Estimated by a model fitted to DFT

Formula & Method & Remark & Ideal work of separation (W_sep) [J m⁻²] \\
\hline
Fdd2 Y3Ge5(010) on P42/mnm MnO2(100) & ML-r2SCAN+rVV10 & this method failed a lab check: work of separation & 2.21 \\
Fm-3m Al(111)/Fm-3m AcH2(110) & ML-r2SCAN+rVV10 & - & 1.13 \\